Within ML-r2SCAN meta-GGA, Y2RuIr3 (P63/mmc) is found to have a Ranganathan–Ostoja-Starzewski anisotropy index of 0.50.
Within ML-r2SCAN meta-GGA, orthorhombic intermetallic Mo2GaSn2 (Cmce) is found to have a Ranganathan–Ostoja-Starzewski anisotropy index of 0.171.
Within ML-r2SCAN meta-GGA, tetragonal intermetallic HfTaPd2 (P4/mmm) is found to have a Ranganathan–Ostoja-Starzewski anisotropy index of 1.58.
Within ML-r2SCAN meta-GGA, rhombohedral Ta2Fe2GeRu5 (R-3) is found to have a Ranganathan–Ostoja-Starzewski anisotropy index of 0.109.
rhombohedral BaY4Mg2ZrAu4 (R-3m) was studied in ML-r2SCAN meta-GGA, where its Ranganathan–Ostoja-Starzewski anisotropy index equals 0.64.
monoclinic Li2MnNb2Te2S4 (Cm) was studied in ML-r2SCAN meta-GGA, where its Ranganathan–Ostoja-Starzewski anisotropy index equals 1.36.
Within ML-r2SCAN meta-GGA, trigonal SrSeO4 (P3) is found to have a Ranganathan–Ostoja-Starzewski anisotropy index of 0.53.
orthorhombic intermetallic Fe4IrAl5 (Pmmm) was studied in ML-r2SCAN meta-GGA, where its Ranganathan–Ostoja-Starzewski anisotropy index equals 1.01.
Ba4PO6 (R-3c) was studied in ML-r2SCAN meta-GGA, where its Ranganathan–Ostoja-Starzewski anisotropy index equals 0.277.
Within ML-r2SCAN+rVV10, monoclinic Hg3UTe2Cl6 (P2_1/c) is found to have a Ranganathan–Ostoja-Starzewski anisotropy index of 1.83.
orthorhombic cesium palladium antimonide CsPd2Sb2 (Cmmm) was studied in ML-r2SCAN+rVV10, where its Ranganathan–Ostoja-Starzewski anisotropy index equals 1.66.
tetragonal Cu3GeSe4 (I-42m) was studied in ML-r2SCAN meta-GGA, where its Ranganathan–Ostoja-Starzewski anisotropy index equals 0.95.
Within ML-r2SCAN meta-GGA, tetragonal Ag2CdSiS4 (I-42m) is found to have a Ranganathan–Ostoja-Starzewski anisotropy index of 0.66.
Within ML-r2SCAN meta-GGA, rhombohedral intermetallic Zn4Co3Pd (R-3m) is found to have a Ranganathan–Ostoja-Starzewski anisotropy index of 1.96.
Al2Ag3HgSe3S2 (P21/m) was studied in ML-r2SCAN+rVV10, where its Ranganathan–Ostoja-Starzewski anisotropy index equals 1.31.
Within ML-r2SCAN meta-GGA, orthorhombic strontium protactinium germanide SrPaGe3 (Cmcm) is found to have a Ranganathan–Ostoja-Starzewski anisotropy index of 1.14.
orthorhombic SrYSSi3 (Fmmm) was studied in ML-r2SCAN meta-GGA, where its Ranganathan–Ostoja-Starzewski anisotropy index equals 0.76.
Within ML-r2SCAN meta-GGA, hexagonal niobium vanadium phosphide NbV6P4 (P-6m2) is found to have a Ranganathan–Ostoja-Starzewski anisotropy index of 0.33.
trigonal Ge4Bi2Te3As2S (P321) was studied in ML-r2SCAN+rVV10, where its Ranganathan–Ostoja-Starzewski anisotropy index equals 2.17.
Within ML-r2SCAN meta-GGA, orthorhombic Y7Bi8B2Se8 (Pmma) is found to have a Ranganathan–Ostoja-Starzewski anisotropy index of 0.52.
Within ML-r2SCAN meta-GGA, tetragonal lanthanum nickel silicide La5Ni2Si (I4/mcm) is found to have a Ranganathan–Ostoja-Starzewski anisotropy index of 0.62.
Within ML-r2SCAN+U, triclinic Cu2V3(As5TeO20)(AsO4) (P1) is found to have a Ranganathan–Ostoja-Starzewski anisotropy index of 0.84.
P(SO4)F (P-1) was studied in ML-r2SCAN+U, where its Ranganathan–Ostoja-Starzewski anisotropy index equals 3.0.
Within ML-r2SCAN+U, Sr2CrNpO6 (Cm) is found to have a Ranganathan–Ostoja-Starzewski anisotropy index of 0.202.